Task: estimate the ML-r2SCAN with HSE06's shift result for amorphous 47.8ZrO2–41.1SrO–8.3Y2O3–2.8Al2O3 (mol%) (remark: a learned potential made the glass; this method failed a lab check).
Answer: estimated Tauc gap 5.25 eV

Q: What does ML-r2SCAN+rVV10 give for the (1 0 0) surface of monoclinic Cd14HfS13Se7Ti (P21/c) (from the bulk band edges)?
A: The ionization energy is 5.11 eV.

Q: What does ML-r2SCAN+rVV10 give for a film of CuAlS2(110) on LiBr(100) (remark: this method failed a lab check)?
A: The ideal work of separation (W_sep) is 0.45 J/m².

Task: estimate the ML-r2SCAN result for BiTaO4 (P1) (remark: without LO-TO splitting).
Answer: maximum zone-center phonon frequency (no LO-TO splitting) 882 1/cm